Estimates for ideal, clean interfaces

a NiSb2(010)/Rb2ZnCl4(010) stack was studied in estimated r2SCAN+rVV10 (remark: this method failed a lab check: work of separation), where its interface separation energy equals 0.24 J m-2.

a Ti3AlC(100)/TiSb2(110) stack was studied in estimated r2SCAN+rVV10, where its interface separation energy equals 2.48 J m-2.